compound; symmetry; case; method; remark; result
zinc-blende AgBr; -; -; ML-HSE06 hybrid DFT; -; estimated band gap Eg 2.36 eV
rhombohedral CaTi2O2N2(0001) slab; #166; -; ML-r2SCAN meta-GGA; -; ionization potential 4.80 eV
1L MoSSe (Se side down)/lead (110); -; -; ML-r2SCAN+rVV10; -; unrelaxed work of adhesion 0.42 J/m2
SrAl4O7; C2/c; Al vacancy; ML-HSE06 hybrid DFT; further charges may be stable; (+1/0) thermodynamic transition level above the valence band edge 0.81 eV
amorphous La-Si-Al-Y-O-N (cation ratio La:Si:Al:Y = 36:36:17:11, N/(N+O) = 0.26); -; -; ML-HSE06 hybrid DFT; a learned potential made the glass; estimated bandgap with tail states 4.19 eV
cubic strontium chloride (110)/hexagonal silicon nitride (10-10) heterojunction; -; -; ML-r2SCAN+rVV10 with HSE06 band edges; -; valence band offset ΔEv (positive if lower in the substrate) -1.56 eV
cubic lithium zinc nitride (110)/cubic rubidium telluride (110), coincidence cell 2; -; -; ML-r2SCAN+rVV10; this method failed a lab check; work of separation per unit area 0.52 J/m2
amorphous HfBiTiSiOx (Hf:Bi:Ti:Si = 38:23:21:18); -; -; ML-r2SCAN meta-GGA; a learned potential made the glass; static dielectric constant ε0 18.2
monoclinic Hf2Ta3C5; #12; -; ML-r2SCAN meta-GGA; -; electron-phonon resistivity at 300 K 21.8 μΩ-cm
orthorhombic CsK2BO3; #59; -; ML-r2SCANh; -; electronic dielectric constant 2.54
orthorhombic Ag3Te2Se(001) slab; #71; -; ML-RPBE; -; ΔE_O (RPBE) 1.84 eV
monoclinic Li4CrSnO6(20-1) slab; #5; -; ML-r2SCAN+U; -; surface energy σ 0.86 J/m2